Machine-learning estimates, not calculations

| Formula | Case | Theory | Association energy (positive means attraction) for (Fe_Ga-Hf_Ga)^{0} from Fe_Ga^{-} + Hf_Ga^{+} [eV] |
|---|---|---|---|
| wurtzite gallium nitride | substitutional iron impurity at the gallium site next to a substitutional hafnium impurity at the gallium site | surrogate DFT-HSE06 | 0.7 |